orthorhombic LiRb₂PS₄ in #70 by ML-r2SCAN and r2SCAN+rVV10 -> static dielectric constant ε_0 6.33
monoclinic Bi₂IrBa₆(011) slab in #14 by ML-RPBE -> E_ads of COOH (RPBE) -1.68 eV
orthorhombic MoScN₂(011) slab in #62 by ML-r²SCAN -> surface energy γ 2.17 J/m²
LaFeO₃ (001) (Pnma) with an InP (110) (F4̄3m) overlayer, lattice match 2 by ML-r2SCAN+rVV10 with HSE06 band edges -> valence band offset of InP with respect to LaFeO₃ 1.88 eV
GeF₂ (100) (P2₁2₁2₁)/Ba₃W₂O₉ (011̄2) (R3̄c) by ML-r2SCAN+rVV10 (remark: this method failed a lab check) -> work of separation per unit area 0.57 J/m²
ZnTiMoO6 in Pbcn, at 300 K by ML-r²SCAN -> k_L (no isotope scattering) 2.59 W/m-K
cubic Ga₂Ni₆Er₃ in #229 by ML-r²SCAN -> room-temperature resistivity 95 uOhm cm
monolayer InSe/Rh (100) interface by ML-r2SCAN+rVV10 with HSE06 band edges (remark: this method failed a lab check) -> Φ_Bn 0.70 eV
NaLi2As in Fm-3m, at 300 K by ML-r2SCAN+rVV10 -> k_L (no isotope scattering) 3.8 W/m-K
a-GaAlAsSbTe (atomic ratio Ga:Al:As:Sb:Te = 21:5:48:7:19) by ML-r2SCAN+D3 (remark: a learned potential made the glass) -> estimated E_g (without band tails) 1.36 eV
monoclinic C₂H₄F₂O₆Pb₂S₂ in #15 by ML-r2SCAN+rVV10 -> average electron effective mass 1.83 m₀
a-Ge₁₆.₇Nb₁₄.₂O₆₉ by ML-r2SCAN+rVV10 (remark: a learned potential made the glass) -> Young's modulus 53 GPa